Estimates for ideal, clean interfaces

| formula | functional | remark | work of separation W_sep [J m⁻²] |
|---|---|---|---|
| orthorhombic scandium digermanide (010) with a hexagonal palladium monotelluride (10-10) overlayer | ML-predicted r2SCAN+rVV10 | - | 1.6 |
| cubic indium arsenide (100) with a hexagonal Zr5Al3C(10-10) overlayer | ML-predicted r2SCAN+rVV10 | this method failed a lab check: work of separation | 2.3 |
| cubic silver(111) with a hexagonal CoSn(10-10) overlayer | ML-predicted r2SCAN+rVV10 | - | 2.2 |
| tetragonal copper gallium sulfide (110) with a cubic LuRh2(110) overlayer | ML-predicted r2SCAN+rVV10 | this method failed a lab check: work of separation | 2.1 |
| tetragonal barium trisulfide (100) with an orthorhombic nickel monosilicide (001) overlayer | ML-predicted r2SCAN+rVV10 | this method failed a lab check: work of separation | 1.2 |
| rhombohedral barium orthovanadate (01-12) with a cubic MgAu(110) overlayer | ML-predicted r2SCAN+rVV10 | this method failed a lab check: work of separation | 0.9 |
| Fm-3m LiBr(100) on Cmm2 V2MoO8(010) | ML-predicted r2SCAN+rVV10 | - | 0.4 |
| cubic magnesium orthogermanate (110) with a hexagonal Sc5Ge3(10-10) overlayer | ML-predicted r2SCAN+rVV10 | this method failed a lab check: work of separation | 3.3 |
| cubic Ti3InN(111) with a cubic lanthanum dihydride (111) overlayer | ML-predicted r2SCAN+rVV10 | - | 2 |
| orthorhombic calcium metaniobate (100) with an orthorhombic Bi2Al4O9(010) overlayer | ML-predicted r2SCAN+rVV10 | - | 0.8 |
| tungsten(110) on a Ta-terminated tantalum nitride (0001) (ε-TaN type) substrate | ML-predicted r2SCAN+rVV10 | this method has passed no lab check, and failed one on pairs that react | 6.3 |
| Pm-3m YMg(111) on Pm-3m TmIn3(100) | ML-predicted r2SCAN+rVV10 | - | 2.3 |
| scandium(0001) on a scheelite-structured lead tungstate (101) substrate | ML-predicted r2SCAN+rVV10 | this method failed a lab check: a work of adhesion's change between two substrates | 2.5 |
| P41212 Ti5Si4(101) on P63/mmc VP(10-10) | ML-predicted r2SCAN+rVV10 | - | 3.1 |
| hexagonal hafnium(0001) with a tetragonal titanium trialuminide (101) overlayer | ML-predicted r2SCAN+rVV10 | - | 3.5 |
| Im-3m K(100) on P-3m1 CaCd2As2(0001) | ML-predicted r2SCAN+rVV10 | this method failed a lab check: work of separation | 0.7 |
| rhombohedral gallium oxide (0001) with a trigonal V6C5(0001) overlayer | ML-predicted r2SCAN+rVV10 | this method failed a lab check: work of separation | 1.7 |
| rhombohedral sodium lutetium sulfide (10-14) with an orthorhombic antimony selenide (100) overlayer | ML-predicted r2SCAN+rVV10 | - | 0.3 |
| tetragonal copper gallium sulfide (110) with a cubic HoMg(110) overlayer | ML-predicted r2SCAN+rVV10 | this method failed a lab check: work of separation | 2.3 |
| cubic cobalt disilicide (111) with a cubic TiRu(111) overlayer | ML-predicted r2SCAN+rVV10 | - | 4.2 |
| I41/amd NbBO4(100) on F-43m ScNiBi(110) | ML-predicted r2SCAN+rVV10 | - | 1.3 |
| tetragonal ditantalum boride (101) with a cubic triiron silicide (110) overlayer | ML-predicted r2SCAN+rVV10 | - | 4.8 |
| tetragonal zirconium dihydride (101) with a cubic Ti3AlN(111) overlayer | ML-predicted r2SCAN+rVV10 | - | 3.1 |
| I4/mcm Zr2Ni(101) on I4/mcm Ir3Si(001) | ML-predicted r2SCAN+rVV10 | - | 5.5 |